Machine-learning estimates, not calculations

Calculations on P6222 NbSi2(10-10) on Ccce AuSn4(110) with ML-predicted r2SCAN+rVV10 yield a W_sep of 2.08 J/m². Calculations on Pm-3m TiTc(111) on Pm-3m ScRh3(110) with ML-predicted r2SCAN+rVV10 yield a W_sep of 5.25 J/m². Calculations on an Al(110) (Fm-3m)/Ru5Si3(110) (Pbam) stack with ML-predicted r2SCAN+rVV10 yield a W_sep of 4.27 J/m². With ML-predicted r2SCAN+rVV10, we obtain for R-3m Bi(0001) on P-3m1 Ag2BaS2(0001) (remark: this method failed a lab check: work of separation) a W_sep of 0.63 J/m². Calculations on a Co3O4(110) (Fd-3m)/BAs(110) (F-43m) stack with ML-predicted r2SCAN+rVV10 yield a W_sep of 1.99 J/m². Calculations on P42/mnm FeF2(101) on Pnnm InS(010) with ML-predicted r2SCAN+rVV10 yield a W_sep of 0.98 J/m². Calculations on a NiAl(110) coating on tetragonal zirconia-type HfO2(101) with ML-predicted r2SCAN+rVV10 (remark: this method failed a lab check: a work of adhesion's change between two substrates) yield a W_sep of 0.95 J/m². With ML-predicted r2SCAN+rVV10, we obtain for a NbSb2(001) (C2/m)/BaI2(101) (Pnma) stack (remark: this method failed a lab check: work of separation) a W_sep of 0.75 J/m². Calculations on a Ta3B2(110) (P4/mbm)/MgAl2C2(0001) (P-3m1) stack with ML-predicted r2SCAN+rVV10 (remark: this method failed a lab check: work of separation) yield a W_sep of 3.11 J/m². With ML-predicted r2SCAN+rVV10, we obtain for a Bi(0001) (R-3m)/BeF2(10-10) (P3121) stack (remark: this method failed a lab check: work of separation) a W_sep of 0.32 J/m². With ML-predicted r2SCAN+rVV10, we obtain for a Sr3SnO(100) (Pm-3m)/HfO2(001) (P42/nmc) stack (remark: this method failed a lab check: work of separation) a W_sep of 1.89 J/m². With ML-predicted r2SCAN+rVV10, we obtain for P-3m1 MgO2H2(0001) on R-3m Ba2PCl(01-12) a W_sep of 0.45 J/m².